Estimated by a model fitted to DFT

* hexagonal La2O3, nearest-neighbour configuration of Lu at a site normally held by La and the Zr_La substitutional defect: ML-estimated HSE06 (remark: shallow levels aren't counted) ε(+2/+1) − E_V 0.44 eV
* InGaZnO4 (space group P2/m), Mg_Ga-Sn_In pair, an ordered alloy: ML-predicted HSE06 (remark: shallow levels aren't counted) +1/0 thermodynamic level (from VBM) 0.11 eV
* HfZrO4 (space group Pc), nearest-neighbor pair of a Mn_i interstitial and Ca replacing a Hf atom, an ordered alloy: ML-HSE06 (remark: shallow levels aren't counted) ε(+3/+2) above the valence band maximum 1.03 eV
* zinc-blende SiGe (space group F-43m), sulfur replacing a silicon atom beside a rhenium atom occupying a silicon site, an ordered alloy: ML-HSE06 (remark: shallow levels aren't counted) thermodynamic charge transition level (0/-1) from the valence band 1.05 eV
* diamond, Bi on C's site next to F on C's site: ML-estimated HSE06 reaction energy gain for Bi_C(+1) + F_C(+1) → Bi_C–F_C(+2) 2.87 eV
* wurtzite BeO (space group P63mc), Sr on Be's site next to interstitial vanadium (V, which isn't a vacancy): surrogate HSE06 pair binding energy for Sr(Be)⁰ + vanadium(i)⁰ -> (Sr(Be)–vanadium(i))⁰ (energy cost of separating the pair) 0.94 eV
* bixbyite In2O3, C_i defect and N occupying one O site side by side: ML-predicted HSE06 complex binding energy for total charge +1 2.35 eV
* ZnS (space group F-43m), interstitial Ga in the +3 charge state, zinc-blende: ML-HSE06 long-range migration barrier 1.4 eV
* polar orthorhombic HfO2, 1NN complex of a single Cr interstitial with one H atom in an interstitial position: ML-estimated HSE06 binding energy for Cr_i(-4) + H_i(-1) → Cr_i–H_i(-5) 0.13 eV
* fcc Pt, substitutional Li on the Pt sublattice diffusing with a Pt vacancy: estimated r2SCAN migration energy 1.03 eV
* CuAu-I ordered InGaAs2, complex of an extra, interstitial Co atom and a Cu interstitial, an ordered alloy: ML-predicted HSE06 binding energy of the pair in charge state 0 -0.09 eV
* beta-Si3N4 (space group P63/m), complex of Ga in place of one Si atom and a vacant Si site: ML-HSE06 (remark: shallow levels aren't counted) location of ε(+1/0) above the valence band edge 0.18 eV